Estimates for ideal, clean interfaces

Fm-3m TaC (100) deposited on Pnma LaYO₃ (001)
functional: surrogate r2SCAN+rVV10
remark: this method failed a lab check: work of separation
ideal work of separation: 1.52 J m⁻²

Pm-3m TiRu(111) on Im-3m Nb(110)
functional: surrogate r2SCAN+rVV10
ideal work of separation: 4.62 J m⁻²

P-6m2 NbN(10-12) on Fd-3m MgRh2O4(100)
functional: surrogate r2SCAN+rVV10
remark: this method failed a lab check: work of separation
ideal work of separation: 5.4 J m⁻²

P4/mmm MnAl (001) deposited on Fd-3m Ge (110)
functional: surrogate r2SCAN+rVV10
remark: this method failed a lab check: work of separation
ideal work of separation: 2.79 J m⁻²